Surrogate-model predictions

β-Ga2O3 in C2/m, Nb_Ga-Sn_Ga complex by ML-predicted HSE06 => binding energy (positive if they attract) (between neutral defects) 0.02 eV
4H-SiC, S_Si-H_i complex by estimated HSE06 => pair binding energy (S_Si(+1) + H_i(-1) → S_Si–H_i(0)) 1.14 eV
HfZrO4 in Pc, nearest-neighbor pair of an yttrium atom occupying a hafnium site and substitutional barium on the hafnium sublattice, an ordered alloy by estimated HSE06 (remark: shallow levels aren't counted) => transition level above valence band (+1/0) 0.64 eV
wurtzite GaN, F on the N site next to a Cu_i interstitial by estimated HSE06 => binding energy (positive if they attract) (Fermi level at the conduction band's bottom) 1.23 eV
monoclinic HfO2 in P21/c, complex of Fe replacing a Hf atom and substitutional Mo on the Hf sublattice by ML-HSE06 => energy lowering upon pairing, Fe_Hf(-2) + Mo_Hf(-1) → Fe_Hf–Mo_Hf(-3) -0.36 eV
silicon, nearest-neighbor pair of interstitial carbon and an Ag_Si substitution by ML-predicted HSE06 => complex binding energy for total charge -2 1.48 eV